Rough figures, taken from calculations and perturbed at random

compound  space group  system  functional  remark  result
ordered zinc-blende SiGe  -  Pd(i) diffusion, neutral  approximate HSE06 hybrid DFT  -  migration barrier for 3D diffusion 0.52 eV
CuAu-I ordered InGaAs2  P-4m2  H–Sn complex (H(i)–Sn(In)), ordered alloy structure  approximate HSE06 hybrid DFT  -  binding energy E_b (positive means attraction) for (Sn(In)–H(i))^{••} formed from Sn(In)^{•} + H(i)^{•} -0.35 eV
calcium difluoride (CaF2)  Fm-3m  F-site O  approximate HSE06 hybrid DFT  -  (0/−) CTL above the VBM 4.74 eV
m-zirconium(IV) oxide  -  Sc–F complex (Sc(Zr)–F(O))  approximate HSE06 hybrid DFT  -  (+/0) CTL above the VBM -0.19 eV
diamond (carbon)  -  S–Ge complex (S(C)–Ge(C))  approximate HSE06 hybrid DFT  -  (2+/+) CTL above the VBM 2.63 eV
antiferrodistortive strontium titanium trioxide  -  Nb–Mg complex (Nb(Ti)–Mg(Ti))  approximate HSE06 hybrid DFT  sensitive to the host's soft mode; the perfect host can distort, which the reference lacks  binding energy E_b (positive means attraction) for (Mg(Ti)–Nb(Ti))′ formed from Mg(Ti)′′ + Nb(Ti)^{•} 0.14 eV
wurtzite GaN  P63mc  In on Ga's site next to Sc on Ga's site  approximate HSE06 hybrid DFT  -  binding energy E_b (positive means attraction) for (In(Ga)–Sc(Ga))^{×} formed from In(Ga)^{×} + Sc(Ga)^{×} 0.09 eV
4H-carborundum  -  O–Be complex (O(i)–Be(Si))  approximate HSE06 hybrid DFT  Be_Si–O_i can rearrange into a lower defect  (−/2−) CTL above the VBM 1.62 eV
monoclinic HfO2  P21/c  Sc on Hf's site next to Zr on Hf's site  approximate HSE06 hybrid DFT  the host may rearrange around Sc_Hf(+1)  binding energy E_b (positive means attraction) for Fermi level at the host's own trapped hole's level 0.2 eV
bixbyite diindium trioxide  -  Ti–Ga complex (Ti(In)–Ga(In))  approximate HSE06 hybrid DFT  -  (2+/+) CTL above the VBM 0.54 eV
wurtzite ZnO  P63mc  In on Zn's site next to a vacancy of O  approximate HSE06 hybrid DFT  -  (3+/+) CTL above the VBM 0.78 eV
garnet Y3Al5O12  -  Sn(i) diffusion, +2 charge state  approximate HSE06 hybrid DFT  -  migration barrier for 3D diffusion 0.73 eV
indium gallium zinc oxide (InGaZnO4)  P2/m  W–Sn complex (W(In)–Sn(In)), ordered alloy structure  approximate HSE06 hybrid DFT  -  binding energy E_b (positive means attraction) for neutral pair from neutral constituents -0.37 eV
gallium monoarsenide (GaAs)  -  Sn–N complex (Sn(Ga)–N(As))  approximate HSE06 hybrid DFT  -  binding energy E_b (positive means attraction) for (N(As)–Sn(Ga))^{×} formed from N(As)^{×} + Sn(Ga)^{•} + e⁻ 0.17 eV
hafnium zirconate (HfZrO4)  Pc  Ta–Al complex (Ta(Hf)–Al(Hf)), ordered alloy structure  approximate HSE06 hybrid DFT  -  (0/−) CTL above the VBM 5.38 eV
boron nitride (BN)  F-43m  vacancy–Mg complex (Va(B)–Mg(B))  approximate HSE06 hybrid DFT  Mg_B–v_B can rearrange into a lower defect  binding energy E_b (positive means attraction) for (Mg(B)–Va(B))′′ formed from Mg(B)′ + Va(B)′ -0.5 eV
zinc telluride (ZnTe)  -  vacancy–P complex (Va(Te)–P(Te))  approximate HSE06 hybrid DFT  the host may rearrange around P_Te–v_Te(-1); P_Te–v_Te can rearrange into a lower defect; v_Te can rearrange into a lower defect  binding energy E_b (positive means attraction) for (P(Te)–Va(Te))′ formed from P(Te)′ + Va(Te)^{×} 0.48 eV
hcp cobalt metal  -  Va(Co)-mediated Ga(Co) diffusion  approximate r2SCAN meta-GGA  -  migration barrier for 3D diffusion 1.54 eV
aluminium nitride (AlN)  -  Sc–B complex (Sc(Al)–B(Al))  approximate HSE06 hybrid DFT  -  binding energy E_b (positive means attraction) for (B(Al)–Sc(Al))^{×} formed from B(Al)^{×} + Sc(Al)^{×} -0.11 eV
tetragonal tin(II) oxide  -  Y–Ga complex (Y(Sn)–Ga(Sn))  approximate HSE06 hybrid DFT  -  (2+/0) CTL above the VBM 0.24 eV
alpha-quartz GeO2  P3121  Hf on Ge's site next to a vacancy of Ge  approximate HSE06 hybrid DFT  Hf_Ge–v_Ge(-2) can rearrange into a lower defect  (−/2−) CTL above the VBM 5.05 eV
magnesium monoxide (MgO)  -  Ga(i) diffusion, +3 charge state  approximate r2SCAN meta-GGA  -  migration barrier for 3D diffusion 0.87 eV
monoclinic gallium sesquioxide  -  Si–Li complex (Si(Ga)–Li(Ga))  approximate HSE06 hybrid DFT  -  binding energy E_b (positive means attraction) for (Li(Ga)–Si(Ga))′ formed from Li(Ga)′′ + Si(Ga)^{•} 0.9 eV
rutile tin(IV) oxide  P42/mnm  Al–Al complex (Al(Sn)–Al(Sn))  approximate HSE06 hybrid DFT  -  binding energy E_b (positive means attraction) for (Al(Sn)–Al(Sn))^{•} formed from Al(Sn)^{×} + Al(Sn)^{•} 0.2 eV